Machine-learning estimates for materials that may not exist (not calculations).

When Bi5La3O12 (space group C2/m) is calculated with ML-DFT-r2SCAN, the ε(0) is 25.5.